Rough figures, taken from calculations and perturbed at random.

This section concerns a NiSi₂ contact to SiGe(001), whose n-type Schottky barrier in approximate r2SCAN with HSE06 band edges is about 0.8 eV.
Turning to V2AlC on H-terminated diamond(111) (remark: this method failed its lab check), the approximate r2SCAN with HSE06 band edges n-type Schottky barrier amounts to 4.56 eV.
In approximate r2SCAN with HSE06 band edges, the n-type Schottky barrier associated with a TiSi contact to Si(110) (remark: this method failed its lab check) is 0.53 eV.
Note on a TiRu contact to 6H-SiC(0001) (remark: this method failed its lab check): n-type Schottky barrier with approximate r2SCAN with HSE06 band edges is about 1.44 eV.
Estimated n-type Schottky barrier for a WSi₂ contact to Si(111), with Be segregation (remark: this method failed its lab check) (approximate r2SCAN with HSE06 band edges): 0.49 eV.
Within approximate r2SCAN with hybrid band edges, the conduction band offset (insulator relative to the semiconductor) for the a-Ga₂Zr₂O₇–Si interface (remark: a learned potential made the glass; this method failed its lab check) comes to 0.5 eV.
Note that the approximate r2SCAN+rVV10 with HSE06 band edges n-type Schottky barrier for CuAu(101) on ZnTiO3(10−14) (ilmenite structure) is about 1.2 eV.
Approximate r2SCAN+rVV10 with HSE06 band edges predicts the n-type Schottky barrier for Ta(110)/Li₂O(111) to be 5.37 eV.
This section concerns TiC on In2AsP(110) (remark: this method failed a lab check: a barrier's change between two contacts on one III–V crystal; this method failed a lab check: a barrier's change between two nitrides or other such compounds on Si or Ge), whose n-type Schottky barrier in approximate r2SCAN with HSE06 band edges is -0.2 eV.
The entry for rock-salt ThGe(100) on top of cubic GaAs(110) (remark: this method failed a lab check: a barrier's change between two metals on one substrate) records the approximate r2SCAN+rVV10 with HSE06 band edges n-type Schottky barrier as about 0.40 eV.
Property: n-type Schottky barrier; system: RhGe on c-BN(110) (remark: this method failed its lab check); approximate r2SCAN with HSE06 band edges value: about 2.67 eV.
The short answer is that the approximate r2SCAN+rVV10 with HSE06 band edges n-type Schottky barrier for monoclinic NbAs₂(001) on top of orthorhombic AlTaO₄(010) (remark: this method failed a lab check: a barrier's change between two metals on one substrate) is about 0.69 eV.
Approximate r2SCAN with hybrid band edges predicts the conduction band offset (insulator relative to the semiconductor) for the a-In₂Ti₂O₇–GaN interface (remark: a learned potential made the glass; this method failed a lab check: barrier for electrons) to be 0.27 eV.
